Calculated results with some random noise added

## alpha-quartz GeO2, first-neighbour pair formed by a vacant O site and an extra H atom between lattice sites
approximate HSE06 results
remark: v_O–H_i(+3) may not be converged
+3/+1 level relative to the VBM: 1.69 eV

## α-quartz SiO2 (P3221), F at a site normally held by O and an empty O lattice site side by side
approximate HSE06 results
remark: F_O–v_O(+3) may not be converged
thermodynamic charge transition level (+3/+1) from the valence band: 1.82 eV

## diamond, As atom occupying a C site paired with As in place of one C atom
approximate HSE06 results
remark: As_C–As_C(0) has rearranged away from the named sites; the host may rearrange around As_C–As_C(0); As_C–As_C(0) may not be converged
position of the +2/0 level above the VBM: 2.86 eV

## wurtzite ZnO, Ag at a site normally held by Zn adjacent to a vacant Zn site
approximate HSE06 results
ε(-1/-2) above the valence band maximum: 0.83 eV

## hexagonal BN, O replacing a N atom paired with the N vacancy
approximate HSE06 results
remark: O_N–v_N(+1) has rearranged away from the named sites; O_N–v_N can rearrange into a lower defect
+2/+1 ionization level above the VBM: 1.57 eV

## monoclinic ZrO2, C on the O site paired with C on the O site
approximate HSE06 results
remark: a level of C_O–C_O may be missing
ε(-2/-4) above the valence band maximum: 4.6 eV

## bulk 2H-WS2, single Cl atom replacing S as a nearest neighbour of the Mo_W substitutional defect
approximate HSE06 results
remark: at or just beyond a band edge in HSE06
0/-1 level relative to the VBM: 0.92 eV

## A-La2O3, nearest-neighbor pair of an extra, interstitial hydrogen atom and germanium at a lanthanum site
approximate HSE06 results
remark: the host may rearrange around Ge_La–H_i(0)
(+2/0) level measured from the valence band maximum: 3.16 eV

## monoclinic Ga2O3, Si_Ga-Ti_Ga pair
approximate HSE06 results
thermodynamic charge transition level (+2/+1) from the valence band: 2.59 eV

## cubic Y2O3 (Ia-3), F substituting for O immediately neighbouring an extra H atom between lattice sites
approximate HSE06 results
+2/0 charge-state transition energy above the VBM: 3.11 eV

## Hf0.5Zr0.5O2 in hafnia's polar orthorhombic form, with Hf and Zr in alternate (001) planes, O vacancy beside substitutional Al on the Zr sublattice
approximate HSE06 results
transition level for 0/-1 relative to the VBM: 4.79 eV

## wurtzite GaN (P63mc), C on Ga's site next to Mn on Ga's site
approximate HSE06 results
location of ε(+2/+1) above the valence band edge: 0.74 eV

## ferroelectric orthorhombic HfO2, Mg on Hf's site next to Si on Hf's site
approximate HSE06 results
remark: some electrons of Mg_Hf–Si_Hf(-4) may be the host's own; Mg_Hf–Si_Hf(-4) may not be converged
ε(-3/-4) − E_V: 5.98 eV

## β-Si3N4, germanium replacing a silicon atom next to titanium on the silicon site
approximate HSE06 results
ε(0/-1) − E_V: 4.11 eV

## wurtzite AlN (P63mc), substitutional Be on the Al sublattice next to a Hf atom occupying an Al site
approximate HSE06 results
0/-1 thermodynamic level (from VBM): 5.97 eV

## c-Si, one P atom in place of a host Si atom directly beside the P_Si substitutional defect
approximate HSE06 results
ε(+2/+1) referenced to the valence band edge: 0.63 eV